Approximate values from a learned model for materials that may not exist (not simulated directly)

crystal  symmetry  method  transverse wave speed c$_T$ [km/s]
Zn$_5$Ba$_6$O$_{15}$  No. 155  ML-r2SCAN+U  2.46
Ti2MoIn  P4/mmm  ML-r2SCAN  2.89
MgCoP4O12  Amm2  ML-r2SCAN+U  3.70
CuIr$_2$Mg$_3$Sc$_3$  No. 189  ML-r2SCAN  2.13
Pd$_7$Re$_3$P$_4$  No. 12  ML-r2SCAN  2.22
CaCoSi3  I4mm  ML-r2SCAN  3.83
MgF2  P-31m  ML-r2SCAN  4.06
Y2ZrTiGa4Cu4  Pmm2  ML-r2SCAN  2.91
Ni$_9$NbSi$_2$  No. 123  ML-r2SCAN  3.55
Ta$_2$ScO$_6$  No. 136  ML-r2SCAN+U  3.69
Zr10CdNi12Ag  Pc  ML-r2SCAN  2.33
Pa$_3$AcO$_8$  No. 166  ML-r2SCAN  2.76
Mo$_4$Cd$_2$Zn$_5$Cs$_6$Cl$_{30}$  No. 131  ML-r2SCAN+rVV10  1.80
Sr2Pt3CuAu4  P-4m2  ML-r2SCAN  1.43
CaAg2Sn  Fm-3m  ML-r2SCAN  1.61
Cu$_3$Ni  No. 59  ML-r2SCAN  2.57
Pd$_3$Bi$_4$AgZn$_4$  No. 63  ML-r2SCAN  1.45
strontium boride  No. 194  ML-r2SCAN  6.14
CoMnYGe$_2$  No. 119  ML-r2SCAN  3.15
Re$_3$Co$_3$Fe$_{10}$Ga$_2$  No. 67  ML-r2SCAN  2.79
Sr5V19P12  P-62m  ML-r2SCAN  3.46
NbSb$_3$As$_6$O$_{24}$  No. 146  ML-r2SCAN  2.76
HfZrMn4  P63mc  ML-r2SCAN  3.21
ordered Mg$_{0.75}$Cd$_{0.25}$Te  No. 215  ML-r2SCAN  1.77
ZrMn2Pd2Pt7W  P3m1  ML-r2SCAN  2.23
GaCO$_3$S  No. 1  ML-r2SCAN  2.18
Ni$_2$MgBaGe$_2$  No. 164  ML-r2SCAN  2.57
Cu$_4$ZnAlB$_2$  No. 74  ML-r2SCAN  3.18
Ni$_2$CaGeAs  No. 107  ML-r2SCAN  2.72
Ag$_9$Y$_7$Te$_6$Se$_9$  No. 194  ML-r2SCAN  1.84
W$_3$O$_2$  No. 167  ML-r2SCAN  2.59
BaCo2Si2  I4/mmm  ML-r2SCAN  3.02